formula  space group  functional  bulk modulus B [GPa]
trigonal Ta3Cr8Al  P3m1  ML-r2SCAN  247